Surrogate-model predictions

Task: estimate the ML-r²SCAN+rVV10 result for Nb5Ge3(101) deposited on α-W(110).
Answer: ideal work of separation (W_sep) 4.71 J/m²

Q: What does ML-r²SCAN+rVV10 give for P-6m2 MoP(10-11) on Cc Ga2Se3(010) (remark: this method failed a lab check: work of separation)?
A: The ideal work of separation (W_sep) is 1.86 J/m².

Q: What does ML-r²SCAN+rVV10 give for Fm-3m LaS(100) on I4/mcm TlInTe2(110) (remark: this method failed a lab check: work of separation)?
A: The ideal work of separation (W_sep) is 1.23 J/m².

Q: What does ML-r²SCAN+rVV10 give for FeAl3Si2(100) deposited on BeSe(110) (remark: this method failed a lab check: work of separation)?
A: The ideal work of separation (W_sep) is 0.77 J/m².

Q: What does ML-r²SCAN+rVV10 give for Fm-3m ThGe(100) on Fd-3m C(111) (remark: this method failed a lab check: work of separation)?
A: The ideal work of separation (W_sep) is 3.88 J/m².

Q: What does ML-r²SCAN+rVV10 give for P4/mmm CoPt(101) on Pnma HfSi(110)?
A: The ideal work of separation (W_sep) is 3.47 J/m².

Q: What does ML-r²SCAN+rVV10 give for Pb(001) on a Ti-terminated Ti2GaC(0001) substrate (remark: this method has passed no lab check, and failed one on pairs that react)?
A: The separation work is 2.59 J/m².

Q: What does ML-r²SCAN+rVV10 give for YSi(001) deposited on PdSi(101)?
A: The ideal work of separation (W_sep) is 2.08 J/m².

Q: What does ML-r²SCAN+rVV10 give for Nb3Te(110) deposited on AgCl(110) (remark: this method failed a lab check: work of separation)?
A: The ideal work of separation (W_sep) is 2.56 J/m².

Q: What does ML-r²SCAN+rVV10 give for Mo5Si3(110) deposited on Ga2AsP(112) [zincblende (110)] (remark: this method failed a lab check: work of separation)?
A: The ideal work of separation (W_sep) is 2.31 J/m².

Task: estimate the ML-r²SCAN+rVV10 result for Im-3m V(110) on P63/mmc Nd(0001).
Answer: ideal work of separation (W_sep) 3.06 J/m²

Task: estimate the ML-r²SCAN+rVV10 result for P63/mcm Ti5Si3(0001) on Pm-3m MgPd(111).
Answer: ideal work of separation (W_sep) 3.79 J/m²

Q: What does ML-r²SCAN+rVV10 give for Sr2GeSe4(010) deposited on CsAu(110)?
A: The ideal work of separation (W_sep) is 0.6 J/m².

Q: What does ML-r²SCAN+rVV10 give for TaN(10-10) (P-6m2) deposited on Ta2Si(211)?
A: The ideal work of separation (W_sep) is 3.05 J/m².

Q: What does ML-r²SCAN+rVV10 give for CoGe(001) deposited on V2MoO8(010) (remark: this method failed a lab check: work of separation)?
A: The ideal work of separation (W_sep) is 2.12 J/m².

Q: What does ML-r²SCAN+rVV10 give for Ni(001) on a B-terminated TiB2(0001) substrate (remark: this method has passed no lab check, and failed one on pairs that react)?
A: The separation work is 5.67 J/m².

Task: estimate the ML-r²SCAN+rVV10 result for NiSi(011) deposited on NbC(100).
Answer: ideal work of separation (W_sep) 2.22 J/m²

Q: What does ML-r²SCAN+rVV10 give for KMgF3(100) deposited on BeTe(100)?
A: The ideal work of separation (W_sep) is 1.07 J/m².

Q: What does ML-r²SCAN+rVV10 give for NbRh3(110) deposited on GaAs(110) (remark: this method failed a lab check: work of separation)?
A: The ideal work of separation (W_sep) is 3.25 J/m².

Task: estimate the ML-r²SCAN+rVV10 result for Au(111) deposited on Ca2ZnN2(110) (remark: this method failed a lab check: work of separation).
Answer: ideal work of separation (W_sep) 1.26 J/m²

Task: estimate the ML-r²SCAN+rVV10 result for Rb2O(100) deposited on Li2PdO2(001).
Answer: ideal work of separation (W_sep) 0.36 J/m²

Q: What does ML-r²SCAN+rVV10 give for Li2Se(110) deposited on MgSb2O6(001)?
A: The ideal work of separation (W_sep) is 1.45 J/m².

Q: What does ML-r²SCAN+rVV10 give for CaMg2Sb2(0001) deposited on SrF2(111)?
A: The ideal work of separation (W_sep) is 0.6 J/m².

Q: What does ML-r²SCAN+rVV10 give for Ni(001) on a WO3(001) substrate (remark: this method failed a lab check: a work of adhesion's change between two substrates)?
A: The separation work is 1.16 J/m².

Q: What does ML-r²SCAN+rVV10 give for YZn(111) deposited on ZrRh3(111)?
A: The ideal work of separation (W_sep) is 3.61 J/m².

Task: estimate the ML-r²SCAN+rVV10 result for BaTe(100) deposited on TaON(100).
Answer: ideal work of separation (W_sep) 1.02 J/m²

Q: What does ML-r²SCAN+rVV10 give for Al(111) deposited on Nb3Ge(110)?
A: The ideal work of separation (W_sep) is 4.22 J/m².

Q: What does ML-r²SCAN+rVV10 give for Ti2C(111) deposited on La2O2S(0001) (remark: this method failed a lab check: work of separation)?
A: The ideal work of separation (W_sep) is 2.2 J/m².

Q: What does ML-r²SCAN+rVV10 give for Os(0001) on a PtSi(011) substrate (remark: this method has passed no lab check, and failed one on pairs that react)?
A: The separation work is 3.67 J/m².

Task: estimate the ML-r²SCAN+rVV10 result for Ta2N(0001) deposited on CdZnTe2(001) [zincblende (100)] (remark: this method failed a lab check: work of separation).
Answer: ideal work of separation (W_sep) 2.18 J/m²

Task: estimate the ML-r²SCAN+rVV10 result for Fm-3m TiN(100) on Pm-3n Mo3Si(100).
Answer: ideal work of separation (W_sep) 2.53 J/m²

Task: estimate the ML-r²SCAN+rVV10 result for Sr(001) on a MoSi2(101) substrate (remark: this method has passed no lab check, and failed one on pairs that react).
Answer: separation work 2.05 J/m²